Machine-learning estimates, not calculations

We ran surrogate r2SCAN+rVV10 on cubic AuZn(100)/tetragonal InGaP₂(100) [zincblende (110)] (remark: this method failed a lab check: work of separation) and found that its work of separation per unit area is 1.48 J m⁻².

We ran surrogate r2SCAN+rVV10 on the rock salt-type TaN(001)/Ca(001) interface (remark: this method has passed no lab check, and failed one on pairs that react) and found that its interface separation energy is 1.46 J m⁻².

When P63/mmc Ti2InN(0001) on P63mc GaN(10-10) is calculated with surrogate r2SCAN+rVV10 (remark: this method failed a lab check: work of separation), the work of separation per unit area is 3.93 J m⁻².

We ran surrogate r2SCAN+rVV10 on L12 Ni₃Si(110)/trigonal CaI₂(0001) (remark: this method failed a lab check: work of separation) and found that its work of separation per unit area is 0.63 J m⁻².

When orthorhombic Fe₃C(010)/orthorhombic BeSiN₂(010) is calculated with surrogate r2SCAN+rVV10 (remark: this method failed a lab check: work of separation), the work of separation per unit area is 3.53 J m⁻².

When rhombohedral Ba₂PCl(01-12)/cubic CuBr(111)A is calculated with surrogate r2SCAN+rVV10, the work of separation per unit area is 0.49 J m⁻².

When body-centered cubic Na(110)/tetragonal AgInS₂(101) is calculated with surrogate r2SCAN+rVV10 (remark: this method failed a lab check: work of separation), the work of separation per unit area is 1.46 J m⁻².

When tetragonal Hf₂Si(211)/cubic VH₂(110) is calculated with surrogate r2SCAN+rVV10, the work of separation per unit area is 3.3 J m⁻².

When Fd-3m LaRh2(100) on Pm-3m LaZn(110) is calculated with surrogate r2SCAN+rVV10, the work of separation per unit area is 2.8 J m⁻².

We ran surrogate r2SCAN+rVV10 on orthorhombic PtGe₂(110)/rhombohedral Ni₃Se₂(10-11) and found that its work of separation per unit area is 1.34 J m⁻².

When monoclinic TiO(20-1)/α-Al(100) is calculated with surrogate r2SCAN+rVV10, the work of separation per unit area is 1.89 J m⁻².

We ran surrogate r2SCAN+rVV10 on Pm-3m TmIn3(100) on Fm-3m Be2C(111) (remark: this method failed a lab check: work of separation) and found that its work of separation per unit area is 1.08 J m⁻².

We ran surrogate r2SCAN+rVV10 on hexagonal TaS₂(0001)/hexagonal Li₃P(10-10) (remark: this method failed a lab check: work of separation) and found that its work of separation per unit area is 0.76 J m⁻².

When P63/mmc Ti2GaC(0001) on Pnma CaTiO3(100) is calculated with surrogate r2SCAN+rVV10 (remark: this method failed a lab check: work of separation), the work of separation per unit area is 3.18 J m⁻².

We ran surrogate r2SCAN+rVV10 on L12 Ni₃Si(110)/tetragonal AlInAs₂(100) [zincblende (110)] (remark: this method failed a lab check: work of separation) and found that its work of separation per unit area is 3.13 J m⁻².

When body-centered cubic Mo(100)/rutile-type RuO₂(101) is calculated with surrogate r2SCAN+rVV10, the work of separation per unit area is 4.22 J m⁻².

When body-centered cubic Nb(110)/B35 CoSn(0001) is calculated with surrogate r2SCAN+rVV10, the work of separation per unit area is 4.54 J m⁻².

When P21212 Pd7Se4(100) on R-3c Ga2O3(01-12) is calculated with surrogate r2SCAN+rVV10 (remark: this method failed a lab check: work of separation), the work of separation per unit area is 1.16 J m⁻².

When Cmc21 Rb2Se3(110) on I41/a SrWO4(101) is calculated with surrogate r2SCAN+rVV10, the work of separation per unit area is 0.5 J m⁻².

We ran surrogate r2SCAN+rVV10 on hexagonal Ti₂InN(0001)/rhombohedral Ba₂PCl(0001) (remark: this method failed a lab check: work of separation) and found that its work of separation per unit area is 1.02 J m⁻².

When rhombohedral Zr₃O(0001)/rhombohedral Al₂O₃(0001) is calculated with surrogate r2SCAN+rVV10 (remark: this method failed a lab check: work of separation), the work of separation per unit area is 2.03 J m⁻².

We ran surrogate r2SCAN+rVV10 on orthorhombic Sr₂Nb₂O₇(010)/tetragonal CuAlSe₂(101) and found that its work of separation per unit area is 0.57 J m⁻².

When cubic HoTl(100)/face-centered cubic Pt(100) is calculated with surrogate r2SCAN+rVV10, the work of separation per unit area is 5.33 J m⁻².

When orthorhombic Ba₃P₄(100)/orthorhombic FeSe₂(001) is calculated with surrogate r2SCAN+rVV10, the work of separation per unit area is 1.42 J m⁻².